Values estimated by a neural network for real and hypothetical materials (not calculations)

Q: What does ML-r²SCAN give for Ba3ZnIn4 [C2/m]?
A: The Drude plasma energy ħΩ_p is 2.32 eV.

Q: What does ML-r²SCAN give for Fe2NiRh [#139]?
A: The Drude plasma energy ħΩ_p is 5.89 eV.

Q: What does ML-r²SCAN give for La5Rh3Al2 [I213]?
A: The Drude plasma energy ħΩ_p is 1.82 eV.

Task: estimate the ML-r²SCAN result for LaTaSn [#129].
Answer: Drude plasma energy ħΩ_p 2.91 eV

Q: What does ML-r²SCAN give for Ni6Ir2B [C2/m]?
A: The Drude plasma energy ħΩ_p is 3.72 eV.

Q: What does ML-r2SCAN, from the Fermi surface give for Ga2Co5Hg3Au3 [Pbcm]?
A: The mean plasma frequency is 3.70 eV.

Task: estimate the ML-r²SCAN result for Ca3Zn4 [Cmcm].
Answer: Drude plasma energy ħΩ_p 3.61 eV

Q: What does ML-r²SCAN give for Ca24Ta7AlN23 [#216]?
A: The intraband plasma energy at the r2SCAN level is 0.88 eV.

Task: estimate the ML-r²SCAN result for BaPd4Sn12 [#204].
Answer: Drude plasma energy ħΩ_p 3.31 eV

Q: What does ML-r²SCAN give for CrCu4Sn [#216]?
A: The Drude plasma energy ħΩ_p is 3.44 eV.

Q: What does ML-r²SCAN give for ScHfTi [#63]?
A: The Drude plasma energy ħΩ_p is 2.65 eV.

Q: What does ML-r²SCAN give for SbNb3S6 [#182]?
A: The Drude plasma energy ħΩ_p is 1.71 eV.